Estimated by a model fitted to DFT

| compound | theory | remark | interfacial work of separation [J/m²] |
|---|---|---|---|
| SrZrN2(10-14) (R-3m)/Ag2SO4(111) (Fddd) interface | ML-predicted r²SCAN+rVV10 | - | 1.5 |
| Cu2ZnSiTe4(001) (I-42m)/TlBiS2(10-14) (R-3m) interface | ML-predicted r²SCAN+rVV10 | - | 0.5 |
| Ba2BiSbO6(01-12) (R-3)/ZnGa2Te4(100) (I-4) interface | ML-predicted r²SCAN+rVV10 | - | 0.4 |
| MnPt(110) (P4/mmm)/Na2S(111) (Fm-3m) interface | ML-predicted r²SCAN+rVV10 | this method failed a lab check: work of separation | 0.7 |